Machine-learning estimates, not calculations

estimated r2SCAN+rVV10 run on Fm-3m Cs2GeF6(110) on P63/mmc GaS(0001) finished: work of separation = 0.17 J/m²
estimated r2SCAN+rVV10 run on Pt(111) on MoN(0001) (δ-MoN structure) (remark: this method has passed no lab check, and failed one on pairs that react) finished: work of separation = 2.84 J/m²
estimated r2SCAN+rVV10 run on Pm-3m LaCd(100) on R-3m RbErS2(10-11) (remark: this method failed a lab check: work of separation) finished: work of separation = 1.22 J/m²
estimated r2SCAN+rVV10 run on Sn(110) [I41/amd] deposited on NaYS2(10-14) [R-3m] (remark: this method failed a lab check: work of separation) finished: work of separation = 0.48 J/m²
estimated r2SCAN+rVV10 run on P-3m1 Ti2O(01-11) on Cmc21 HfGeTe4(010) (remark: this method failed a lab check: work of separation) finished: work of separation = 1.26 J/m²
estimated r2SCAN+rVV10 run on Nd(0001) [P63/mmc] deposited on Li2Te(110) [Fm-3m] (remark: this method failed a lab check: work of separation) finished: work of separation = 0.79 J/m²
estimated r2SCAN+rVV10 run on ThIr5(11-21) [P6/mmm] deposited on CaTi2O4(010) [Cmcm] finished: work of separation = 2.94 J/m²
estimated r2SCAN+rVV10 run on CsPbF3(100) [Pm-3m] deposited on Ge2ON2(110) [Cmc21] finished: work of separation = 0.96 J/m²
estimated r2SCAN+rVV10 run on Im-3m W(110) on Pnnm CaCl2(010) (remark: this method failed a lab check: work of separation) finished: work of separation = 0.66 J/m²
estimated r2SCAN+rVV10 run on Te(10-10) [P3121] deposited on Cu2CdSnTe4(001) [I-42m] finished: work of separation = 0.33 J/m²
estimated r2SCAN+rVV10 run on YSe(100) [Fm-3m] deposited on Pt3Si(11-1) [C2/m] finished: work of separation = 2.63 J/m²
estimated r2SCAN+rVV10 run on MnGa(001) [P4/mmm] deposited on KI(100) [Fm-3m] (remark: this method failed a lab check: work of separation) finished: work of separation = 0.34 J/m²
estimated r2SCAN+rVV10 run on P-3m1 Ho2O2Se(01-11) on F-43m GaP(110) finished: work of separation = 0.7 J/m²
estimated r2SCAN+rVV10 run on I4/mmm Ca4P2O(001) on Pbcn AlTaO4(001) finished: work of separation = 1.06 J/m²
estimated r2SCAN+rVV10 run on ZrPtGe(001) [Pnma] deposited on Sr4As2O(110) [I4/mmm] (remark: this method failed a lab check: work of separation) finished: work of separation = 1.24 J/m²
estimated r2SCAN+rVV10 run on TiRe(111) [Pm-3m] deposited on MoSe2(0001) [P63/mmc] (remark: this method failed a lab check: work of separation) finished: work of separation = 1.56 J/m²